amorphous nickel-tellurium-selenium (13 at.% Ni, 7 at.% Te and 80 at.% Se)
functional: ML-r²SCAN+rVV10
remark: a learned potential made the glass
average CN: 2.5

amorphous gallium-arsenic-tellurium (13 at.% Ga, 18 at.% As and 69 at.% Te)
functional: ML-r²SCAN+rVV10
remark: a learned potential made the glass
average CN: 2.6

amorphous germanium-antimony-tellurium (17 at.% Ge, 41 at.% Sb and 42 at.% Te)
functional: ML-r²SCAN+rVV10
remark: a learned potential made the glass
average CN: 2.9

amorphous bismuth-gallium (66 at.% Bi and 34 at.% Ga)
functional: ML-r²SCAN+rVV10
remark: a learned potential made the glass
average CN: 5.6

amorphous gallium-yttrium-arsenic-selenium (25 at.% Ga, 16 at.% Y, 6 at.% As and 53 at.% Se)
functional: ML-r²SCAN+rVV10
remark: a learned potential made the glass
average CN: 4.0

amorphous magnesium-silicon-carbon (18 at.% Mg, 37 at.% Si and 45 at.% C, density 2.852 g/cm³)
functional: ML-r²SCAN+rVV10
remark: a learned potential made the glass; the potential biases the coordination
average CN: 4.4

amorphous Fe44N35P15O6 at 2.915 g/cm³
functional: ML-r²SCAN+rVV10
remark: a learned potential made the glass; the potential biases the coordination
average CN: 5.0

amorphous calcium-germanium-arsenic-tellurium (18 at.% Ca, 6 at.% Ge, 31 at.% As and 45 at.% Te)
functional: ML-r²SCAN+rVV10
remark: a learned potential made the glass
average CN: 3.4

amorphous yttrium-arsenic-selenium (54 at.% Y, 6 at.% As and 40 at.% Se)
functional: ML-r²SCAN+rVV10
remark: a learned potential made the glass
average CN: 7.7

amorphous iron-gallium-zirconium-boron (74 at.% Fe, 8 at.% Ga, 6 at.% Zr and 12 at.% B)
functional: ML-r2SCAN
remark: a learned potential made the glass
average CN: 12.2

amorphous SiC0.19 (density 2.364 g/cm³)
functional: ML-r²SCAN+rVV10
remark: a learned potential made the glass; the potential biases the coordination
average CN: 3.9

amorphous iron-zirconium-nickel-gallium (59 at.% Fe, 22 at.% Zr, 12 at.% Ni and 7 at.% Ga)
functional: ML-r2SCAN
remark: a learned potential made the glass
average CN: 12.4

amorphous Ge27Te53Se20
functional: ML-r²SCAN+rVV10
remark: a learned potential made the glass
average CN: 2.6

amorphous Ga12Zr17Se71
functional: ML-r²SCAN+rVV10
remark: a learned potential made the glass
average CN: 3.4

amorphous antimony-tellurium-selenium-sulfur (64 at.% Sb, 3 at.% Te, 23 at.% Se and 10 at.% S)
functional: ML-r²SCAN+rVV10
remark: a learned potential made the glass
average CN: 2.8

amorphous indium-sulfur (63 at.% In and 37 at.% S)
functional: ML-r²SCAN+rVV10
remark: a learned potential made the glass
average CN: 4.1

amorphous titanium-boron-nitrogen (17 at.% Ti, 77 at.% B and 6 at.% N)
functional: ML-r2SCAN
remark: a learned potential made the glass
average CN: 9.0

amorphous germanium-antimony-selenium (36 at.% Ge, 7 at.% Sb and 57 at.% Se)
functional: ML-r²SCAN+rVV10
remark: a learned potential made the glass
average CN: 2.8

amorphous In33Ge8S59
functional: ML-r²SCAN+rVV10
remark: a learned potential made the glass
average CN: 3.6

amorphous indium-germanium-selenium (6 at.% In, 39 at.% Ge and 55 at.% Se)
functional: ML-r²SCAN+rVV10
remark: a learned potential made the glass
average CN: 3.0

amorphous manganese-tantalum-boron (77 at.% Mn, 6 at.% Ta and 17 at.% B)
functional: ML-r2SCAN
remark: a learned potential made the glass
average CN: 11.9

amorphous Al91B9 at 2.192 g/cm³
functional: ML-r²SCAN+rVV10
remark: a learned potential made the glass; the potential biases the coordination
average CN: 6.1

amorphous tungsten-boron (27 at.% W and 73 at.% B, density 1.972 g/cm³)
functional: ML-r²SCAN+rVV10
remark: a learned potential made the glass; the potential biases the coordination
average CN: 6.5

amorphous Fe65Co20Zr5Sr10
functional: ML-r2SCAN
remark: a learned potential made the glass
average CN: 12.0